# Machine-learning estimates for materials that may not exist

Q: What does ML-r²SCAN+rVV10 give for CuAu$_3$(110) [Pm$\bar{3}$m]/PtSn$_2$(110) [Fm$\bar{3}$m] (remark: this method failed a lab check)?
A: The work per unit area to separate the interface into two free surfaces is 2.06 J/m2.